# A fitted model's guesses for materials that may not exist (not calculations)

1. Ge6 H16 N14 Ni1 O10 (P-1): ML-r2SCAN+rVV10 electron band mass 6.2 m_0
2. Ag2 Be1 Se4 Sn1 (I-4), gallium atom occupying a beryllium lattice site (Ga_{Be}): ML-HSE06 (remark: further charges may be stable) donor level (+1/0) above E_v 1.47 eV